Q: What does ML-HSE06 + SOC give for the Si1−xGex (x = 0.5625)–Si1−xGex (x = 0.0625) heterointerface (substrate: Si0.25Ge0.75(001)) (remark: this method failed a lab check)?
A: The conduction-band edge of Si0.9375Ge0.0625 above that of Si0.4375Ge0.5625 is -0.46 eV.

Task: estimate the ML-HSE06 + SOC result for the In0.4375Al0.5625P0.625Sb0.375–cadmium sulfide heterointerface (substrate: InP(001)) (remark: this method failed a lab check).
Answer: conduction-band edge of CdS above that of In0.4375Al0.5625P0.625Sb0.375 -0.90 eV

Q: What does ML-HSE06 + SOC give for the ZnxMg1−xSe (x = 0.5625)–InxGa1−xAs (x = 0.375) heterointerface (substrate: GaAs(001)) (remark: this method failed a lab check)?
A: The conduction-band edge of In0.375Ga0.625As above that of Zn0.5625Mg0.4375Se is -0.57 eV.

Task: estimate the ML-HSE06 + SOC result for In0.3125Al0.6875As0.5625Sb0.4375/In0.75Al0.25As0.75Sb0.25 on InP(001) (remark: this method failed a lab check).
Answer: conduction-band edge of In0.75Al0.25As0.75Sb0.25 above that of In0.3125Al0.6875As0.5625Sb0.4375 -0.73 eV